A fitted model's guesses for real and hypothetical materials

ML-r2SCAN+rVV10 run on amorphous Si63Zr23Al14 oxynitride with 18% N (remark: a learned potential made the glass) finished: energy of formation ΔE_f = -2.74 eV per atom
ML-RPBE run on Sr₆Zn₂Sn (Immm, No. 71), (100) slab finished: adsorption energy of atomic sulfur at the GGA-RPBE level = -3.08 eV
ML-HSE06+D3 run on AlSeBr (Pca2₁, No. 29) finished: predicted band gap = 4.38 eV
ML-r²SCAN run on Zr₅Ti₅Ga₂Bi₂ (P-1, No. 2) finished: predicted band gap = 0.00 eV
ML-r2SCAN+rVV10 run on amorphous Si77Ba23 oxide (remark: a learned potential made the glass) finished: energy of formation ΔE_f = -3.08 eV per atom
an ML model of a learned potential run on Si–As–Sb glass (42 at.% Si, 31 at.% As and 27 at.% Sb) finished: mass density = 4.55 g/cm³
ML-r²SCAN run on NdB₃O₆ (neodymium metaborate) (Pbcn, No. 60), (110) slab finished: surface energy = 0.71 J/m²
an ML model of a dielectric-dependent hybrid + spin-orbit coupling run on YInO₃–NaSbO₃ heterointerface, (001) orientation, at the in-plane lattice constant of SrTiO₃ (remark: this method failed a lab check) finished: CBO (second layer relative to the first layer) = -2.62 eV
ML-r2SCAN, quasi-harmonic to first order run on Ca₂CdO₃ (C2/m, No. 12) finished: average linear CTE at room temperature (r2SCAN) = 11.8 ppm/K
ML-r2SCAN+U run on Sr2VO4 (C2/m) finished: predicted band gap = 1.14 eV
ML-r²SCAN run on interface between RhIn and GaSb (100) finished: interface energy = 0.54 J/m²
ML-r2SCAN on a learned potential's paths run on Tb(IO3)3 (P21/c), O migration by the vacancy mechanism, charge: -2, path: the easiest finished: migration barrier E_m = 0.70 eV